A machine-learned model estimated all of the following values to approximate the stated functional; they are not calculations or measurements. Some random noise has been added.

ML-r2SCAN predicts the relaxed work of adhesion for Sn-terminated Zr2SnC(0001) coated with Cr(110), with fluorine at 0.44 monolayer coverage at the boundary (remark: not checked against measurements) to be 0.7 J/m².
[ML-r2SCAN+rVV10] The relaxed separation work (lower of the values for leaving the impurity on the film or on the substrate) for Ce(001) in contact with TaSi2(10-11) across an interface containing 12.6 hydrogen atoms per square nanometre (remark: this method has passed no lab check, and failed one on pairs that react) is 2.6 J/m².
According to ML-HSE06, the complex binding energy (neutral pair from neutral constituents, positive means attraction) for an Au substitutional on Zn neighboring a Hf substitutional on In in indium gallium zinc oxide InGaZnO4 (P2/m, ordered alloy phase) equals 2.0 eV.
Modelling the chromium interstitial at the plane of contact between Rh (fcc) and SiGe(001) (remark: an idealized interface) with ML-r2SCAN, one finds that the segregation energy per dopant atom is about -1.6 eV.
ML-r2SCAN puts the work of separation (relaxed, with the impurity staying on whichever surface gives the lower energy) for corundum-structured Al2O3(0001) coated with Rh(001), with 8.2e14 nitrogen atoms per square centimetre at the boundary (remark: not checked against measurements) at 1.1 J/m².
Checked the ML-HSE06 binding energy (positive if they attract) (between neutral defects) for the (Co_Si–Vac_Si) defect complex in hafnon (HfO4Si) and got -0.34 eV.
Checked the ML-HSE06 binding energy (positive if they attract) (between neutral defects) for a molybdenum–arsenic defect pair (MoSc–AsSc) in C-type scandium sesquioxide and got about 1.1 eV.
Property: E_bind (neutral defects, energy released on pairing); system: P on O's site next to Sb on O's site in wurtzite ZnO (P63mc); ML-HSE06 value: 1.1 eV.
In the case of interstitial manganese in the interfacial region of Cu3Se2/Si(001) (remark: an idealized interface), the dopant segregation energy (positive if the dopant prefers the semiconductor interior to every interface site) from ML-r2SCAN is -0.68 eV.
Q: What is the ML-r2SCAN relaxed separation work (lower of the values for leaving the impurity on the film or on the substrate) for an interface holding fluorine impurities at 1.0e15 cm⁻² between Ta(110) and baddeleyite-structured HfO2(001) (remark: not checked against measurements)? A: 1.16 J/m².
At the ML-r2SCAN level, the work of separation (relaxed separated slabs minus the joined interface, per unit area, with the impurity on its preferred side) for the V(110)/polar orthorhombic hafnia-structured ZrO2(110) interface after the addition of an amount of oxygen equivalent to 0.17 ML (remark: not checked against measurements) is about 2.2 J/m².
The short answer is that the ML-r2SCAN segregation energy for the Ni2Ge/Ge(110) interface with the fluorine interstitial (remark: an idealized interface) is -1.06 eV.
At the ML-HSE06 level, the association energy (positive = bound) for neutral pair from neutral constituents for a complex of a C interstitial and a W interstitial in α-quartz germanium dioxide (P3121, No. 152) is about 2.8 eV.
The predicted pair stabilization energy (energy saved by combining two neutral defects into a neutral complex) for a pair of adjacent defects in 1L WS2 comprising the tungsten adatom and the gold adatom, using ML-HSE06, is 2.0 eV.
